Surrogate-model predictions for real and hypothetical materials (not calculations):

* HoRh2 (Fmm2): ML-r2SCAN elastic constant (C12) 126 GPa
* La8AlSi2 (I41md): ML-r2SCAN elastic constant (C12) 27 GPa
* Ni2CuGa2 (P4/mbm): ML-r2SCAN elastic constant (C12) 138 GPa
* Zr31CoWN33 (Pc): ML-r2SCAN elastic constant (C12) 150 GPa
* Ba3CoSi3Ge2 (P-62m): ML-r2SCAN elastic constant (C12) 31 GPa
* Fe2Bi2IrRuO12 (Pm): ML-r²SCAN+U elastic constant (C12) 93 GPa
* Sc6C2PSe3 (C2/m): ML-r2SCAN elastic constant (C12) 55 GPa
* GaSrNi4Sn2 (P-6m2): ML-r2SCAN elastic constant (C12) 90 GPa
* La12NbCo2Sn3 (Fm-3m): ML-r2SCAN elastic constant (C12) 33 GPa
* Hf10Mo2AsPb5O15 (C2/m): ML-r2SCAN elastic constant (C12) 78 GPa
* YIrSn (P-62m): ML-r2SCAN elastic constant (C12) 91 GPa
* Cu7Al3 (C2/m): ML-r2SCAN elastic constant (C12) 131 GPa
* Na2In2S3 (C2/m): ML-r2SCAN elastic constant (C12) 22 GPa
* YAsO3 (R3m): ML-r²SCAN+rVV10 and r²SCAN elastic constant (C12) 72 GPa
* LiGe3IrO6 (C2/c): ML-r2SCAN elastic constant (C12) 38 GPa
* BaSrPd4Bi2 (P-6m2): ML-r2SCAN elastic constant (C12) 63 GPa
* CaZr6Sb (P4/mmm): ML-r2SCAN elastic constant (C12) 59 GPa
* V2CrPt3 (Cmmm): ML-r2SCAN elastic constant (C12) 138 GPa
* Ba6Ca5La2Mg15Sn (R-3m): ML-r2SCAN elastic constant (C12) 13 GPa
* Ba6O3PF2 (Pca21): ML-r2SCAN elastic constant (C12) 33 GPa
* NiCo4AuS8 (R3m): ML-r2SCAN elastic constant (C12) 88 GPa
* Bi2WNaO8 (P2/m): ML-r²SCAN+U elastic constant (C12) 54 GPa
* ScIrPt2 (P4/mmm): ML-r2SCAN elastic constant (C12) 180 GPa
* AcB (Cmcm): ML-r²SCAN+rVV10 elastic constant (C12) 14 GPa
* Y2AlPt6Se5 (Amm2): ML-r2SCAN elastic constant (C12) 84 GPa
* Ca4Al4Ag4Br3Cl21 (Fdd2): ML-r²SCAN+U elastic constant (C12) 15 GPa
* Y3Ge2Sb (Pmmn): ML-r2SCAN elastic constant (C12) 45 GPa
* TaMn4CoRh (R-3m): ML-r2SCAN elastic constant (C12) 83 GPa
* Ag5Al2F12 (C2/m): ML-r²SCAN+U elastic constant (C12) 52 GPa
* GaRuSbO6 (P42nm): ML-r2SCAN elastic constant (C12) 198 GPa
* BaSrRuO4 (I4mm): ML-r2SCAN elastic constant (C12) 63 GPa
* La2CoPt3Si4 (P-4m2): ML-r2SCAN elastic constant (C12) 77 GPa